Estimates for ideal, clean interfaces

ML-predicted r²SCAN+rVV10 gives Li2S(110) (Fm-3m) with a TaAs2(20-1) (C2/m) overlayer (remark: this method failed a lab check: work of separation) a work of separation of 0.57 J m⁻².

ML-predicted r²SCAN+rVV10 predicts that Cu3Au(111) on BaWO4(101) (scheelite structure) (remark: this method failed a lab check: a work of adhesion's change between two substrates) has a work of separation of 0.52 J m⁻².

ML-predicted r²SCAN+rVV10 predicts that TiNiSn(100) (F-43m) with a Th(100) (Fm-3m) overlayer (remark: this method failed a lab check: work of separation) has a work of separation of 2.61 J m⁻².

ML-predicted r²SCAN+rVV10 predicts that F-43m AlSb(100) on Pm-3m CsBr(110) has a work of separation of 0.44 J m⁻².

ML-predicted r²SCAN+rVV10 predicts that I41/amd Sn(100) on Cmcm NaAlF4(010) (remark: this method failed a lab check: work of separation) has a work of separation of 0.21 J m⁻².

ML-predicted r²SCAN+rVV10 predicts that KI(110) (Fm-3m) with an Os(10-11) (P63/mmc) overlayer (remark: this method failed a lab check: work of separation) has a work of separation of 0.77 J m⁻².

ML-predicted r²SCAN+rVV10 predicts that Cs2P3(001) (Fmmm) with an YB2(10-11) (P6/mmm) overlayer (remark: this method failed a lab check: work of separation) has a work of separation of 0.38 J m⁻².

ML-predicted r²SCAN+rVV10 gives P4/nmm BaHCl(001) on F-43m BAs(110) a work of separation of 0.25 J m⁻².

ML-predicted r²SCAN+rVV10 gives Sr2Nb2O7(010) (Cmc21) with an Ir2P(110) (Fm-3m) overlayer (remark: this method failed a lab check: work of separation) a work of separation of 1.02 J m⁻².

ML-predicted r²SCAN+rVV10 gives Ba2ZnSb2(010) (Ibam) with a SiO2(001) (I-42d) overlayer a work of separation of 1.98 J m⁻².

ML-predicted r²SCAN+rVV10 predicts that Pm-3m PrB6(111) on R3m MoS2(0001) (remark: this method failed a lab check: work of separation) has a work of separation of 0.42 J m⁻².

ML-predicted r²SCAN+rVV10 predicts that Hf(0001) on TaC(110) (rock salt structure) (remark: this method has passed no lab check, and failed one on pairs that react) has a work of separation of 5.19 J m⁻².

ML-predicted r²SCAN+rVV10 predicts that Fm-3m PtSn2(111) on Pm-3m NiAl(110) has a work of separation of 1.74 J m⁻².

ML-predicted r²SCAN+rVV10 predicts that CuI(11-20) (P63mc) with a ZrO2(001) (P42/nmc) overlayer has a work of separation of 0.37 J m⁻².

ML-predicted r²SCAN+rVV10 predicts that CoGe(001) (C2/m) with a TiAl(110) (P4/mmm) overlayer has a work of separation of 4.35 J m⁻².

ML-predicted r²SCAN+rVV10 gives a film of Tl(0001) on Y2Si2O7(110) (thortveitite structure) (remark: this method failed a lab check: a work of adhesion's change between two substrates) a work of separation of 0.5 J m⁻².

ML-predicted r²SCAN+rVV10 gives LiF(100) (Fm-3m) with an IrSi(011) (Pnma) overlayer (remark: this method failed a lab check: work of separation) a work of separation of 0.55 J m⁻².

ML-predicted r²SCAN+rVV10 predicts that V3Sb(110) (Pm-3n) with a Ru(10-11) (P63/mmc) overlayer has a work of separation of 6.1 J m⁻².

ML-predicted r²SCAN+rVV10 gives Im-3m Mo(110) on F-43m YNiBi(110) (remark: this method failed a lab check: work of separation) a work of separation of 3.19 J m⁻².

ML-predicted r²SCAN+rVV10 gives MoGe2(001) (Pnma) with a Mo2GaC(10-12) (P63/mmc) overlayer a work of separation of 3.09 J m⁻².

ML-predicted r²SCAN+rVV10 predicts that Pm-3m ZrRu(111) on Fm-3m Co2FeAl(111) has a work of separation of 4.27 J m⁻².

ML-predicted r²SCAN+rVV10 predicts that SrAl4O7(110) (C2/c) with a PdHg(101) (P4/mmm) overlayer (remark: this method failed a lab check: work of separation) has a work of separation of 0.94 J m⁻².

ML-predicted r²SCAN+rVV10 gives WC(10-10) (P-6m2) with a Co2Si(101) (Pnma) overlayer a work of separation of 4.74 J m⁻².

ML-predicted r²SCAN+rVV10 gives I4/mmm TiH2(101) on Cmcm BaZnOS(110) (remark: this method failed a lab check: work of separation) a work of separation of 1.42 J m⁻².

ML-predicted r²SCAN+rVV10 predicts that P63/mmc ZrNi3(0001) on R3m ZrCl2(0001) (remark: this method failed a lab check: work of separation) has a work of separation of 0.38 J m⁻².

ML-predicted r²SCAN+rVV10 gives P63/mmc BN(0001) on P42/mnm FeGa3(111) a work of separation of 0.34 J m⁻².

ML-predicted r²SCAN+rVV10 gives CaTiO3(010) (Pnma) with a MnAl(001) (P4/mmm) overlayer (remark: this method failed a lab check: work of separation) a work of separation of 2.43 J m⁻².

ML-predicted r²SCAN+rVV10 predicts that Pnma Cr3C2(001) on I-42d MgGeP2(110) (remark: this method failed a lab check: work of separation) has a work of separation of 2.93 J m⁻².

ML-predicted r²SCAN+rVV10 gives Mn5Ge3(10-10) (P63/mcm) with a HfTe2(0001) (P-3m1) overlayer a work of separation of 0.65 J m⁻².

ML-predicted r²SCAN+rVV10 gives ZnSb2O6(100) (P42/mnm) with a SrS(100) (Fm-3m) overlayer a work of separation of 0.72 J m⁻².

ML-predicted r²SCAN+rVV10 gives Ta4N5(100) (I4/m) with a ThN(100) (Fm-3m) overlayer a work of separation of 2.9 J m⁻².

ML-predicted r²SCAN+rVV10 gives LiF(100) (Fm-3m) with a Ba5Sb4(100) (Cmce) overlayer a work of separation of 0.25 J m⁻².